Predictions of a model fitted to DFT:

With ML-r²SCAN, quasi-harmonic to first order, we obtain for CuGa2O3(OH) in P21/c a r2SCAN-calculated average linear thermal expansivity at T = 300 K of 8 10⁻⁶/K.

With ML-r2SCAN, we obtain for hexagonal Ta₂Ni₃Be in P6₃/mmc a shear modulus of 113 GPa.

With ML-r2SCAN, we obtain for Al3Ag on amorphous ZrO2 (remark: a learned potential made the glass; this method failed a lab check) an effective workfunction Φ_eff of 3.6 eV.

Calculations on amorphous Si–Al–O–N (24.9 at.% Si, 11.2 at.% Al, 58.8 at.% O and 5.1 at.% N) with ML-HSE06 (remark: a learned potential made the glass) yield a predicted bandgap with tail states of 5.2 eV.

Calculations on tetragonal FeGaGe₂ in P4/nmm with ML-r2SCAN yield a predicted band gap of 0.0 eV.

Calculations on a film of Cr(110) on NaTaO₃(001) with ML-r²SCAN+rVV10 with HSE06 band edges yield a Schottky barrier to the conduction band of 0.0 eV.

Calculations on V2Pd5Au in Cmmm with ML-r2SCAN yield a predicted band gap of 0.0 eV.

With ML-r²SCAN+rVV10, we obtain for amorphous S55Sn45 oxide (remark: a learned potential made the glass) a Young's modulus E of 59 GPa.

Calculations on amorphous GaAsSe (atomic ratio Ga:As:Se = 37:19:44) with ML-r²SCAN+rVV10 (remark: a learned potential made the glass) yield a material density of 4.8 g/cc.

Calculations on hexagonal Tm₂MgO in P6₃/mmc with ML-r2SCAN yield an electrical resistivity at 300 K of 33 micro-ohm cm.

Calculations on the 1L-WS₂–Ge₀.₆Al₀.₄O₁.₁N₀.₄₇ interface with ML-r²SCAN with hybrid band edges (remark: a learned potential made the glass; this method failed a lab check) yield a conduction-band offset ΔEc (barrier for electrons) of 0.5 eV.

With ML-r²SCAN with HSE06 band edges, we obtain for a Zr₃Ir contact on O-terminated diamond(100) (remark: this method failed a lab check) a Schottky barrier to the conduction band of 3.3 eV.

With ML-r2SCAN, we obtain for the (111̄) facet of monoclinic Y₄Pt₉Co₂₄ in C2/m a work function of 4.1 eV.

Calculations on monoclinic C₆H₈K₂O₈ in P2₁/c with ML-r²SCAN+rVV10 yield a shear modulus of 13 GPa.

With ML-r2SCAN, we obtain for the (112) surface of CeRuPd in Imma a work function of 3.3 eV.

Calculations on tetragonal PbCu₃Cd₈Zn₄Te₁₆ in I4̄ with ML-HSEsol yield a ΔHf of -0.4 eV per atom.